Mo4Se11 (Pc) was studied in ML-r²SCAN+U, where its hole mass equals 2.79 m_e.
Within ML-r2SCAN, BaNb₂O₆ (barium niobium oxide) (No. 12) is found to have a hole mass of 2.10 m_e.
Within ML-r2SCAN, Na₁₃Li₁₃Be₄Zn₄Br₆N₂₀ (No. 225) is found to have a hole mass of 2.80 m_e.
MnGa₂SeS₃ (No. 1) was studied in ML-r2SCAN, where its hole mass equals 2.17 m_e.